Surrogate-model predictions

{"compound": "polar orthorhombic hafnium dioxide", "space_group": "#29", "system": "tellurium replacing oxygen adjacent to a fluorine interstitial", "method": "ML-hybrid DFT (HSE06)", "remark": "shallow levels aren't counted", "transition level above valence band (-1/-3) [eV]": 5.71}